Machine-learning estimates, not calculations

Crystal; Method; Remark; Result
ZrOS(100) [P213] grown on SrBi2Ta2O9(100) [Cmc21]; ML-predicted r²SCAN+rVV10; -; work of separation (WoS) 2.23 J/m2
Nb3Au(100) [Pm-3n] grown on Pt2Si(101) [I4/mmm]; ML-predicted r²SCAN+rVV10; -; work of separation (WoS) 3.87 J/m2
HfMo2(100) [Fd-3m] grown on Nb3Te(100) [Pm-3n]; ML-predicted r²SCAN+rVV10; -; work of separation (WoS) 5.28 J/m2
Ce(111) on SiO2(111) (α-cristobalite structure); ML-predicted r²SCAN+rVV10; this method failed a lab check: a work of adhesion's change between two substrates; interfacial cleavage energy 1.55 J/m2